formula & symmetry & theory & result \\
\hline
Gd3Si2O8Br & Ima2, orthorhombic & ML-HSE06 hybrid DFT & clamped-ion dielectric permittivity ε(∞) 3.49 \\
SnTiF6 & C222 & ML-r2SCAN+U and HSE06 & clamped-ion dielectric permittivity ε(∞) 2.82 \\
Sr2TiGeO6 & Fm-3m, cubic & ML-HSE06 hybrid DFT & clamped-ion dielectric permittivity ε(∞) 4.43 \\
CdPo3Ir2Se4S6 & P-1 & ML-r2SCAN meta-GGA & clamped-ion dielectric permittivity ε(∞) 13.7 \\
CdAlPS & R3m, rhombohedral & ML-r2SCAN meta-GGA & electronic part of the relative permittivity at the r²SCAN level 6.42 \\
BaSrPbWO6 & Cc, monoclinic & ML-r2SCAN meta-GGA & electronic part of the relative permittivity at the r²SCAN level 4.81 \\
Ca9LaSm2Si6N17 & P-1 & ML-r2SCAN meta-GGA & electronic part of the relative permittivity at the r²SCAN level 5.17 \\
Ba3RaSr2V3Bi3O18 & P-1, triclinic & ML-r2SCAN meta-GGA & electronic part of the relative permittivity at the r²SCAN level 4.03 \\
NaCaBe2(BO3)2F & Cc, monoclinic & ML-HSE06 hybrid DFT & clamped-ion dielectric permittivity ε(∞) 2.48 \\
YN & Fm-3m, cubic & ML-r2SCAN meta-GGA & clamped-ion dielectric permittivity ε(∞) 9.5 \\
Rb5LiO2Se & P4/mmm & ML-HSE06 hybrid DFT & clamped-ion dielectric permittivity ε(∞) 2.93 \\
BaFeRuO6 & P312, trigonal & ML-HSE06 hybrid DFT & clamped-ion dielectric permittivity ε(∞) 6.38 \\
RuCr3O9 & P2_1/c, monoclinic & ML-r2SCAN and HSE06 & clamped-ion dielectric permittivity ε(∞) 6.64 \\
Sr2ZnGe2O7 & P-421m & ML-HSE06 hybrid DFT & clamped-ion dielectric permittivity ε(∞) 2.92 \\
Ca3In2O6 & R-3c, rhombohedral & ML-r2SCAN meta-GGA & clamped-ion dielectric permittivity ε(∞) 3.89 \\
Ca2GeS4 & Ama2, orthorhombic & ML-r2SCAN meta-GGA & clamped-ion dielectric permittivity ε(∞) 4.93 \\